Properties predicted by machine learning for materials that may not exist (not simulated directly).

At the ML-r2SCAN and r2SCAN+rVV10 level, Ag6Ge2SiS9 [#9] shows a high-frequency relative permittivity of 6.64. At the ML-r2SCAN level, a film of Ho on ZnO(000-1) shows an interfacial energy of -7.10 J/m^2.